Estimates, from a fitted model

# ML-estimated Debye temperature [K]; ML-estimated volume per atom [Å³]; ML-estimated bulk modulus K [GPa]; ML-estimated modulus of rigidity [GPa]; ML-estimated heat of formation [eV/atom]
tetragonal HoOs2In2 [I4/mmm, #139] | 230, 19.72, 130, 51, -0.18
Na2AgBr3 | 190, 26.1, 25.2, 10.8, -1.4
YCo3Ru4O12 | 491, 10.31, 215, 75, -1.5
Gd2Ni3Si5 | 423, 15.26, 132, 79, -0.77
Mg2.85Zn0.15Bi2 | 172, 27.8, 39.9, 14.0, -0.32
Gd11Mg9Pd4 | 207, 25.8, 51, 21.5, -0.41
B2C2Sc | 827, 9.22, 129, 111, -0.54
cubic Tb6Ni6P17 [I-43m, #217] | 417, 16.53, 126, 72, -0.9
Mn3Ir0.79Co0.21Si | 445, 13.01, 149, 91, -0.32
AlMn4SiB2 | 615, 10.51, 156, 109, -0.37
Er4.17RhMg0.83 | 195, 26.0, 63, 26.2, -0.43
NdPtSb | 239, 24.0, 111, 45.4, -1.3
SrCu2GeO4 | 347, 13.28, 87, 35.7, -1.8
SmFe4Si12 | 656, 13.63, 151, 112, -0.35
LaNiGe2 [P4/nmm] | 346, 19.25, 99, 51, -0.78
Nb2P0.47As0.53C | 542, 13.76, 223, 133, -0.80